Predictions of a model fitted to DFT:

an ML model of a dielectric-dependent hybrid + spin-orbit coupling run on interface of KNbO3 with PbTiO3 on Ba0.5Sr0.5HfO3(001) (remark: this method failed a lab check) finished: conduction-band offset (PbTiO3 minus KNbO3) = 0.32 eV
an ML model of a dielectric-dependent hybrid + spin-orbit coupling run on interface of Sr0.5Ca0.5SnO3 with La0.5Y0.5Ga0.5Sc0.5O3 on SrZrO3(001) (remark: this method failed a lab check) finished: conduction-band offset (La0.5Y0.5Ga0.5Sc0.5O3 minus Sr0.5Ca0.5SnO3) = 2.69 eV